Surrogate-model predictions

monoclinic hafnium oxide in P21/c, Ni-Nb pair (Ni_i–Nb_Hf) / ML-estimated HSE06 / association energy (positive = bound) for Nb_Hf^0 + Ni_i^0 → (Nb_Hf–Ni_i)^0 0.41 eV